Machine-learning estimates, not calculations

When the 1NN complex of one In atom in place of a host B atom with an extra Fe atom between lattice sites in cubic BN is calculated with ML-HSE06 (remark: shallow levels aren't counted), the (0/-1) level measured from the valence band maximum is 5.18 eV.
When Si occupying one B site adjacent to the Na_B substitutional defect in zinc-blende BAs is calculated with ML-predicted HSE06 (remark: shallow levels aren't counted), the transition level for 0/-1 relative to the VBM is 0.73 eV.
When a C_O substitution paired with a hydrogen atom at an interstitial site in rutile SnO2 (space group P42/mnm) is calculated with ML-estimated HSE06 (remark: shallow levels aren't counted), the ε(+5/+3) above the valence band maximum is 0.97 eV.
We ran estimated HSE06 on Mg on Ga's site next to Nb on Ga's site in zinc-blende GaAs (space group F-43m) (remark: shallow levels aren't counted) and found that its energy of the 0/-1 transition above the valence band top is 1.01 eV.
We ran ML-predicted HSE06 on the 1NN complex of substitutional N on the O site with Sr occupying one Si site in low quartz (SiO2) (remark: shallow levels aren't counted) and found that its energy of the 0/-1 transition above the valence band top is 3.07 eV.
When Ti on In's site next to interstitial Be in zinc-blende InP (space group F-43m) is calculated with estimated HSE06 (remark: shallow levels aren't counted), the ε(+2/+1) above the valence band maximum is 1.14 eV.
We ran surrogate HSE06 on a complex of substitutional Re on the Hf site and one H atom in an interstitial position at nearest-neighbour separation in monoclinic HfO2 (remark: shallow levels aren't counted) and found that its ε(+3/+2) referenced to the valence band edge is 2.35 eV.
When Si on the S sublattice as a nearest neighbour of the F_i defect in zinc-blende ZnS (space group F-43m) is calculated with ML-estimated HSE06 (remark: shallow levels aren't counted), the -1/-2 ionization level above the VBM is 2.56 eV.
We ran ML-estimated HSE06 on a complex of Mg at a site normally held by Zr and one W atom in place of a host Zr atom at nearest-neighbour separation in monoclinic ZrO2 (remark: shallow levels aren't counted) and found that its E(-1/-2) − E_VBM is 3.98 eV.
We ran estimated HSE06 on beryllium on the indium site paired with substitutional phosphorus on the oxygen sublattice in InGaZnO4 (space group P2/m) (an ordered alloy) (remark: shallow levels aren't counted) and found that its transition level above valence band (+5/+4) is 0.14 eV.
We ran surrogate HSE06 on the first-neighbour pair formed by the H interstitial and the Hf_W substitutional defect in 2H-WSe2 (space group P63/mmc) (remark: shallow levels aren't counted) and found that its transition level above valence band (0/-1) is 0.16 eV.
We ran estimated HSE06 on the Mo_Sc-Zr_Sc pair in C-type Sc2O3 (remark: shallow levels aren't counted) and found that its transition level above valence band (-1/-2) is 5.36 eV.
When a Mg_Mo substitution next to interstitial H in 2H-MoS2 (space group P63/mmc) is calculated with ML-HSE06 (remark: shallow levels aren't counted), the 0/-1 ionization level above the VBM is 0.16 eV.
When a nearest-neighbor pair of substitutional Hf on the Ga sublattice and As in place of one O atom in β-Ga2O3 (space group C2/m) is calculated with ML-estimated HSE06 (remark: shallow levels aren't counted), the ε(+6/+4) referenced to the valence band edge is 0.81 eV.
We ran surrogate HSE06 on substitutional Sn on the Al site in the first coordination shell of Ti occupying one Al site in wurtzite AlN (space group P63mc) (remark: shallow levels aren't counted) and found that its thermodynamic charge transition level (+2/+1) from the valence band is 2.94 eV.
When a complex of a Cu_C substitution and a Si_C substitution in C (space group Fd-3m) is calculated with ML-HSE06 (remark: shallow levels aren't counted), the ε(-1/-2) − E_V is 4.96 eV.
We ran surrogate HSE06 on a nearest-neighbor pair of N substituting for O and Cl at an O site in rutile TiO2 (remark: shallow levels aren't counted) and found that its thermodynamic charge transition level (+5/0) from the valence band is 1.56 eV.
We ran surrogate HSE06 on the Ca-on-Al substitution directly beside Be at a site normally held by Al in alpha-Al2O3 (space group R-3c) (remark: shallow levels aren't counted) and found that its transition level above valence band (0/-1) is 1.47 eV.
When a Hf_Be substitution next to substitutional Ni on the Be sublattice in wurtzite BeO (space group P63mc) is calculated with surrogate HSE06 (remark: shallow levels aren't counted), the transition level above valence band (-3/-4) is 9.36 eV.
When Y at a La site beside N substituting for O in rhombohedral LaAlO3 is calculated with ML-predicted HSE06 (remark: shallow levels aren't counted), the location of ε(+5/+4) above the valence band edge is 0.02 eV.
We ran surrogate HSE06 on an extra Be atom between lattice sites directly beside a single Lu atom replacing Ge in SiGe, ordered as zinc blende (the real alloy is random) (remark: shallow levels aren't counted) and found that its ε(+1/-1) above the valence band maximum is 0.75 eV.
We ran ML-HSE06 on substitutional Hf on the Ga sublattice paired with an extra, interstitial Mn atom in wurtzite GaN (remark: shallow levels aren't counted) and found that its thermodynamic +2/+1 level above the valence band is 1.78 eV.
When an I_O substitution paired with S on the O site in orthorhombic Si2N2O is calculated with ML-HSE06 (remark: shallow levels aren't counted), the +2/+1 level relative to the VBM is 0.51 eV.
We ran ML-HSE06 on substitutional Ti on the Si site paired with substitutional vanadium on the Si site in 4H-carborundum (remark: shallow levels aren't counted) and found that its acceptor level (-1/0) above Ev is 1.99 eV.